Machine-learning estimates, not calculations

Crystal; Functional; Remark; Interface separation energy [J/m^2]
hexagonal YB2(10-11)/tetragonal CuAl2(110) interface; ML-r²SCAN+rVV10; -; 2.53
Mn5Si3-type Ti5Si3(10-11)/cubic LaPt2(110) interface; ML-r²SCAN+rVV10; -; 3.65
Fm-3m CoSi2(110) on P4/mbm Hf3Si2(100); ML-r²SCAN+rVV10; -; 3.75
bct In(001)/tetragonal Ti5Si4(001) interface; ML-r²SCAN+rVV10; -; 2.22
tetragonal SrGa4(112)/bcc Cr(110) interface; ML-r²SCAN+rVV10; -; 2.5
Im-3m V(100) on P-6m2 MoP(10-11); ML-r²SCAN+rVV10; -; 4.51
cubic SiC2N4(110)/tetragonal Ba2PbO4(110) interface; ML-r²SCAN+rVV10; -; 0.38
cubic TaN(100)/cubic CaS(100) interface; ML-r²SCAN+rVV10; this method failed a lab check: work of separation; 0.83
orthorhombic Pd7Se4(110)/monoclinic Ni3Sn4(100) interface; ML-r²SCAN+rVV10; -; 2.98
cubic VN(100)/monoclinic Sr2Ru3O10(10-1) interface; ML-r²SCAN+rVV10; -; 3.18
cubic CoAl(110)/tetragonal TaRu(110) interface; ML-r²SCAN+rVV10; -; 4.59
hexagonal Ti(0001)/rhombohedral Pt2Te3(0001) interface; ML-r²SCAN+rVV10; -; 2.24
Fd-3m MgAl2O4(110) on I4/mmm Sr2ZnN2(001); ML-r²SCAN+rVV10; -; 1.33
monoclinic Ba2TiO4(001)/PbFCl-type NdSF(001) interface; ML-r²SCAN+rVV10; -; 0.68
orthorhombic Ag5SbS4(010)/trigonal CaMg2As2(0001) interface; ML-r²SCAN+rVV10; -; 0.54
orthorhombic perovskite KNbO3(100)/cubic VFeSb(100) interface; ML-r²SCAN+rVV10; -; 1.21